Machine-learning estimates, not calculations

surrogate HSE06 hybrid DFT predicts that Be on B's site next to interstitial O in h-BN in P63/mmc has a pair binding energy (Be_B (q = -1) + Oᵢ (q = 0) ⇌ (Be_B-Oᵢ) (q = -1), positive means attraction) of 0.69 eV. ML-estimated HSE06 hybrid DFT gives the Ba–Hf complex (BaSi–HfSi) in quartz (SiO₂) in P3₂21 a pair binding energy (Ba_Si (q = 0) + Hf_Si (q = 0) ⇌ (Ba_Si-Hf_Si) (q = 0), positive means attraction) of 1.18 eV. ML-estimated HSE06 hybrid DFT gives the Cu–C complex (Cu_Mo–Cᵢ) in molybdenite (MoS₂) in P6₃/mmc a pair binding energy (neutral defects, positive means attraction) of 3.1 eV. ML-HSE06 hybrid DFT predicts that the Ga–N complex (GaTe–NTe) in sphalerite-type CdTe has a pair binding energy (Ga_Te (q = -1) + N_Te (q = -1) ⇌ (Ga_Te-N_Te) (q = -2), positive means attraction) of -0.04 eV. ML-predicted HSE06 hybrid DFT gives the Cl–Fe complex (ClO–FeZr) in monoclinic ZrO₂ in P2₁/c (remark: shallow levels aren't counted) an acceptor ionization energy (1−/0) of 3.01 eV. estimated HSE06 hybrid DFT predicts that the H–Na complex (Hᵢ–Naᵢ) in CuAu-type In₀.₅Ga₀.₅As (ordered alloy) has a pair binding energy (Hᵢ (q = +1) + Naᵢ (q = +1) + 2 e⁻ ⇌ (Hᵢ-Naᵢ) (q = 0), positive means attraction) of 0.02 eV. ML-HSE06 hybrid DFT gives the Si–vacancy complex (SiCe–VO) in ceria (CeO₂) (remark: shallow levels aren't counted) a double donor level (1+/2+) below Ec of 0.57 eV. ML-HSE06 hybrid DFT gives Sr on Si's site next to vanadium (V, which isn't a vacancy) on Ge's site in zinc-blende SiGe in F-43m (an ordered alloy) a pair binding energy (EF at midgap, positive means attraction) of 1.12 eV.